Within ML-r2SCAN with HSE06 band edges, a S dopant on a N site (S(N)) in hexagonal Mo3N6Y2 (space group P-6) (remark: further charges may be stable) is found to have a (0/-) acceptor level above the valence band of 0.67 eV.
Within ML-DFT-HSE06, Si on N's site in Na3Co(CN)3 (space group P63/m) (remark: further charges may be stable) is found to have a (0/-) acceptor level above the valence band of 1.26 eV.
A Ca-on-Sm antisite (Ca(Sm)) in orthorhombic CaO4Sm2 (space group Cmcm) was studied in ML-r2SCAN with HSE06 band edges (remark: further charges may be stable; 4f levels left out), where its (0/-) acceptor level above the valence band equals 0.92 eV.
An Al vacancy (V(Al)) in tetragonal ordered In0.5Al0.5N (space group I-42d) was studied in ML-DFT-HSE06 (remark: further charges may be stable), where its (0/-) acceptor level above the valence band equals 2.09 eV.
Within ML-r2SCAN with HSE06 band edges, interstitial N (N(i)) in tetragonal CLi2N2 (space group I4/mmm) (remark: further charges may be stable) is found to have a (0/-) acceptor level above the valence band of 3.56 eV.
Al on Y's site in Y2Si2O7 (space group P21/m) was studied in ML-DFT-HSE06 (remark: further charges may be stable), where its (0/-) acceptor level above the valence band equals 5.93 eV.
A Ni dopant on a Zn site (Ni(Zn)) in tetragonal BeS4Zn3 (space group I-42m) was studied in ML-r2SCAN with HSE06 band edges (remark: further charges may be stable), where its (0/-) acceptor level above the valence band equals 2.33 eV.
Within ML-r2SCAN with HSE06 band edges, P on Sn's site in Ba3Sn2 (space group P43212) (remark: further charges may be stable) is found to have a (0/-) acceptor level above the valence band of 0.63 eV.
Within ML-DD-RSH-CAM, a Ba dopant on a Ga site (Ba(Ga)) in orthorhombic AgGaS2 (remark: further charges may be stable) is found to have a (0/-) acceptor level above the valence band of 0.79 eV.
Within ML-r2SCAN with HSE06 band edges, a Li dopant on a Zn site (Li(Zn)) in rhombohedral ordered Mg0.5Zn0.5Se0.5S0.5 (space group R3m) (remark: further charges may be stable) is found to have a (0/-) acceptor level above the valence band of 0.52 eV.
A Li dopant on a Mg site (Li(Mg)) in orthorhombic Cs4H10Mg3 (space group Cmce) was studied in ML-DD-RSH-CAM (remark: further charges may be stable), where its (0/-) acceptor level above the valence band equals 2.11 eV.
Within ML-r2SCAN with HSE06 band edges, a Mn dopant on a Sn site (Mn(Sn)) in tetragonal BeP2Sn (space group I-42d) (remark: further charges may be stable) is found to have a (0/-) acceptor level above the valence band of 0.50 eV.
Al on Si's site in Mg2SiO4 (space group Cmc21) was studied in ML-r2SCAN with HSE06 band edges (remark: further charges may be stable), where its (0/-) acceptor level above the valence band equals 1.32 eV.
A Fe dopant on a Ga site (Fe(Ga)) in monoclinic ordered AgGaTe1.5Se0.5 (space group C2) was studied in ML-DFT-HSE06 (remark: further charges may be stable), where its (0/-) acceptor level above the valence band equals 0.30 eV.
Within ML-DFT-HSE06, Cl on O's site in ScOCl (space group Pmmn) (remark: further charges may be stable) is found to have a (0/-) acceptor level above the valence band of 4.77 eV.
Ga on P's site in ScGa7P8 (space group F-43m) was studied in ML-DD-RSH-CAM (remark: further charges may be stable), where its (0/-) acceptor level above the valence band equals 1.02 eV.
As on Te's site in MgCdTeSe (space group R3m) was studied in ML-DFT-HSE06 (remark: further charges may be stable), where its (0/-) acceptor level above the valence band equals 0.38 eV.
Within ML-DFT-HSE06, a Li dopant on a Mg site (Li(Mg)) in tetragonal ordered Mg0.4Cd0.2Zn0.4Te (space group I-4m2) (remark: further charges may be stable) is found to have a (0/-) acceptor level above the valence band of 0.14 eV.
Within ML-r2SCAN with HSE06 band edges, a K dopant on a Ba site (K(Ba)) in monoclinic BaO4Se (space group P21/c) (remark: further charges may be stable) is found to have a (0/-) acceptor level above the valence band of 1.63 eV.
A Mg dopant on an Al site (Mg(Al)) in monoclinic AlInTe3 (space group Cc) was studied in ML-DD-RSH-CAM (remark: further charges may be stable), where its (0/-) acceptor level above the valence band equals 0.14 eV.
Within ML-DFT-HSE06, a N dopant on an O site (N(O)) in orthorhombic MgNb2O6 (space group Pbcn) (remark: further charges may be stable) is found to have a (0/-) acceptor level above the valence band of 2.04 eV.
Within ML-DFT-HSE06, a N vacancy (V(N)) in monoclinic ordered In0.5Ga0.5FeN2 (space group P21) (remark: further charges may be stable) is found to have a (0/-) acceptor level above the valence band of 2.07 eV.
Within ML-r2SCAN+rVV10 with HSE06 band edges, Ba on Y's site in Ba3Y2Mg9Se3O12 (space group Cmce) (remark: further charges may be stable) is found to have a (0/-) acceptor level above the valence band of 0.76 eV.
Within ML-DFT-HSE06, a Cr dopant on a Zr site (Cr(Zr)) in rhombohedral Ba2O16Zr7 (space group R-3) (remark: further charges may be stable) is found to have a (0/-) acceptor level above the valence band of 2.04 eV.
Within ML-r2SCAN with HSE06 band edges, a N dopant on a S site (N(S)) in cubic CaS (space group Fm-3m) (remark: further charges may be stable) is found to have a (0/-) acceptor level above the valence band of 1.41 eV.
Within ML-DFT-HSE06, a Se dopant on an O site (Se(O)) in trigonal GeO3Sc (space group P-31m) (remark: further charges may be stable) is found to have a (0/-) acceptor level above the valence band of 4.27 eV.
Within ML-DFT-HSE06, a Li dopant on a Sr site (Li(Sr)) in trigonal GeO6SrTe (space group P312) (remark: further charges may be stable) is found to have a (0/-) acceptor level above the valence band of 1.00 eV.
Within ML-r2SCAN+rVV10 with HSE06 band edges, a Sn vacancy (V(Sn)) in monoclinic S2Se2SnSr2 (space group P21/m) (remark: further charges may be stable) is found to have a (0/-) acceptor level above the valence band of 1.45 eV.
A Na dopant on a Ca site (Na(Ca)) in orthorhombic B4CaS7 (space group Pmn21) was studied in ML-DD-RSH-CAM (remark: further charges may be stable), where its (0/-) acceptor level above the valence band equals 0.60 eV.
A S dopant on a F site (S(F)) in trigonal F6LiRbRu (space group P312) was studied in ML-r2SCAN with HSE06 band edges (remark: further charges may be stable), where its (0/-) acceptor level above the valence band equals 2.45 eV.
A Ni dopant on a Lu site (Ni(Lu)) in monoclinic LuO4Ta (space group C2/c) was studied in ML-DFT-HSE06 (remark: further charges may be stable), where its (0/-) acceptor level above the valence band equals 0.72 eV.
Within ML-r2SCAN+rVV10 with HSE06 band edges, an I dopant on a S site (I(S)) in orthorhombic S6TeZn5 (space group Pbcm) (remark: further charges may be stable) is found to have a (0/-) acceptor level above the valence band of 1.64 eV.